monoclinic Ti<sub>2</sub>FeP (#11), (0 0 1)-oriented surface by an ML model of the study of adsorption in HSE06 (starting from r²SCAN's structures) -> CO adsorption energy (HSE06) -2.57 eV
tetragonal Ga<sub>3</sub>Pd (#129), (0 0 1)-oriented surface by ML-RPBE -> energy of hydrogen adsorption with the revised Perdew–Burke–Ernzerhof (RPBE) functional 0.29 eV
orthorhombic UY<sub>2</sub>FeC<sub>4</sub> (#71), (1 1 2)-oriented surface by an ML model of the study of adsorption in HSE06+D4 (starting from r²SCAN's structures) -> H<sub>2</sub>O adsorption energy (HSE06+D4) -1.08 eV
orthorhombic Sc<sub>3</sub>CP (#63), (1 5 1)-oriented surface by an ML model of the study of adsorption in HSE06 (starting from r²SCAN's structures) -> DFT-HSE06 adsorption energy of atomic oxygen -3.43 eV
cubic Fe<sub>4</sub>Co<sub>8</sub>Al<sub>3</sub>P (#221), (1 0 0)-oriented surface by an ML model of the study of adsorption in HSE06 (starting from r²SCAN's structures) -> DFT-HSE06 adsorption energy of atomic oxygen -0.82 eV
Sc3Al2Ag (P4132), (221) surface by an ML model of the study of adsorption in HSE06 (starting from r²SCAN's structures) -> CO adsorption energy (HSE06) -2.86 eV
Ba3Sm4Zr3Al6O24 (P-1), (001) surface by ML-RPBE -> energy of nitrogen adsorption with the revised Perdew–Burke–Ernzerhof (RPBE) functional 2.30 eV
orthorhombic Y<sub>3</sub>W<sub>2</sub>Cu (#62), (0 0 1)-oriented surface by ML-RPBE -> energy of hydrogen adsorption with the revised Perdew–Burke–Ernzerhof (RPBE) functional -0.79 eV